Predictions of a model fitted to DFT for possibly hypothetical materials

When yttrium palladium boride (YPdB4) in No. 55 is calculated with ML-r2SCAN meta-GGA, the Debye temperature (ΘD) is 695 K.
When Bi2TeO5 in No. 15 is calculated with ML-r2SCAN meta-GGA, the Debye temperature (ΘD) is 234 K.
When Sr7SnB6O18 in No. 148 is calculated with ML-r2SCAN meta-GGA, the Debye temperature (ΘD) is 416 K.
When intermetallic Co2LuGa in No. 123 is calculated with ML-r2SCAN meta-GGA, the Debye temperature (ΘD) is 348 K.
We ran ML-r2SCAN+U+rVV10 on N3H4FeO5 in No. 7 and found that its Debye temperature (ΘD) is 396 K.
When lanthanum gold sulfide (LaAuS2) in No. 57 is calculated with ML-r2SCAN+rVV10, the Debye temperature (ΘD) is 215 K.
We ran ML-r2SCAN meta-GGA on intermetallic Ba2Y2In2Cu11 in No. 216 and found that its Debye temperature (ΘD) is 245 K.
When scandium hafnium nitride (Sc2Hf3N4) in No. 164 is calculated with ML-r2SCAN meta-GGA, the Debye temperature (ΘD) is 532 K.